Machine-learning estimates for materials that may not exist.

With ML-HSE06 with spin–orbit coupling, we obtain for the In₀.₃₇₅Ga₀.₆₂₅As₀.₁₈₇₅P₀.₈₁₂₅/In₀.₃₁₂₅Al₀.₃₇₅Ga₀.₃₁₂₅As heterojunction (substrate: InP(001)) (remark: this method failed a lab check) a ΔEv (first layer relative to the second layer) of 0.00 eV.

Calculations on the CrPO₄ (113) surface (space group Cmcm) with ML-r2SCAN+U+rVV10 yield an IP of 7.38 eV.

With ML-r²SCAN, we obtain for VNi2Ga on ZnO(000-1) a γ_int of 0.02 J/m².

With ML-HSE06 with spin-orbit coupling where it matters, over all directions, we obtain for TiV8Zn2O11 (space group Immm) (carriers: electrons) an electron effective mass of 0.81 m₀.

Calculations on a lanthanum-for-barium substitution (LaBa) in barium platinum sulfide (BaPt₂S₃) (space group P4₁2₁2) with ML-HSE (remark: further charges may be stable) yield a (+/0) CTL above the VBM of 2.06 eV.

Calculations on Mg32ScPt16Sn15 (space group Fmm2) with ML-GGA-PBEsol yield a predicted bandgap energy of 0.00 eV.

Calculations on AcP (space group Cc) with ML-r2SCANh yield a static dielectric constant κ of 27.4.

With ML-r²SCAN, we obtain for a neutral lutetium-site vacancy (VLu) in Lu₃Ga₃B₁₂P₈ (space group I4̄2d) (Lu-rich) a defect formation enthalpy ΔHf of 4.31 eV.